Estimates, from a fitted model

For each compound: ML-estimated electron affinity [electronvolts]; ML-estimated E_g [eV]
SH6NSnI3 | 3.52 1.94
Ba₂LiGaTe₄ | 3.58 1.50
Na2In2S6Sn | 3.90 2.65
Hf₆B₃N₁₁ | 3.05 2.63
Zr₃CdSiAg₂Se₁₀ | 4.32 1.45
RbBaDyS₃ | 1.64 3.56
RbPd | 1.79 1.58
CuC₀.₉₅₂S₀.₉₂N₀.₉₅₂Cl₀.₀₈ | 2.35 3.86
Na2RuCl6 | 5.25 1.83
CLi₆NGeBr₃ (space group Pm3̄m) | 2.24 2.71
silver hydride | 3.40 2.02
NdTe1.75Cl0.2 | 4.46 0.65
AuI3 | 4.72 1.00
CLi6NPbBr3 (space group Pm-3m) | 2.50 2.21
potassium trichlorostannate | 2.61 3.53
Na₁₅Si₃As₁₀P | 2.10 1.45